formula  theory  remark  static dielectric constant ε0
amorphous Ta84Ti16 oxide  ML-r2SCAN  a learned potential made the glass  20
Si21.5P8.8Zn2.3O67.4 glass  ML-r2SCAN  a learned potential made the glass  4.3
Zn27.3Ge8.6W4.9O59.2 glass  ML-r2SCAN  a learned potential made the glass  12
Si24.1Al9.1Na3.3O63.5 glass  ML-r2SCAN  a learned potential made the glass  4.9
Y27.2Pb16O56.8 glass  ML-r2SCAN  a learned potential made the glass  19
Ti23.7Ba14.5O61.8 glass  ML-r2SCAN  a learned potential made the glass  18
Te40.6O16N43.4 glass  ML-r2SCAN  a learned potential made the glass  22
Bi13.5Y11Nb11O64.4 glass  ML-r2SCAN  a learned potential made the glass  24